Approximate values from a learned model for known or invented materials (not calculations)

We ran ML-r2SCAN shifted to the HSE06 gap on KSr₂ReO₆ (space group Fm-3m) and found that its direct optical absorption onset E_onset at 10 μm⁻¹ is 4.0 eV.
When C₃₆H₂₈Co₂BaO₂ (space group P-1) is calculated with ML-r2SCAN+rVV10 shifted to the HSE06 gap, the direct optical absorption onset E_onset at 10 μm⁻¹ is 3.4 eV.
We ran ML-r2SCAN+rVV10 shifted to the HSE06 gap on N₁₄H₂₄Cu₂O₁₈ (space group P-1) and found that its direct optical absorption onset E_onset at 10 μm⁻¹ is 3.5 eV.
When C₄H₈TiO₈ (space group P2₁/c) is calculated with ML-r2SCAN+rVV10 shifted to the HSE06 gap, the direct optical absorption onset E_onset at 10 μm⁻¹ is 5.1 eV.
When Fr₂NaLaF₆ (space group Fm-3m) is calculated with ML-r2SCAN shifted to the HSE06 gap, the direct optical absorption onset E_onset at 10 μm⁻¹ is 9.2 eV.
When Tl₂UGe₂S₆ (space group Cmce) is calculated with ML-r2SCAN+rVV10 shifted to the HSE06 gap, the direct optical absorption onset E_onset at 10 μm⁻¹ is 3.1 eV.
When C₄H₁₆Br₃HfO₄ (space group P-1) is calculated with ML-r2SCAN+rVV10 shifted to the HSE06 gap, the direct optical absorption onset E_onset at 10 μm⁻¹ is 5.6 eV.
We ran ML-r2SCAN shifted to the HSE06 gap on Rb₃P₂H₉Ir₃ (space group P6₃/mmc) and found that its direct optical absorption onset E_onset at 10 μm⁻¹ is 1.8 eV.
We ran ML-r2SCAN shifted to the HSE06 gap on KCuHfSe₃ (space group P2₁/c) and found that its direct optical absorption onset E_onset at 10 μm⁻¹ is 2.5 eV.
When LiMg₅Ni₂O₈ (space group Immm) is calculated with ML-r2SCAN+U shifted to the HSE06 gap, the direct optical absorption onset E_onset at 10 μm⁻¹ is 1.7 eV.
When TlLiNpS₃ (space group Cmcm) is calculated with ML-r2SCAN+rVV10 shifted to the HSE06 gap, the direct optical absorption onset E_onset at 10 μm⁻¹ is 2.8 eV.
When Sc2TiZnGe2O10 (space group I222) is calculated with ML-r2SCAN shifted to the HSE06 gap, the direct optical absorption onset E_onset at 10 μm⁻¹ is 5.2 eV.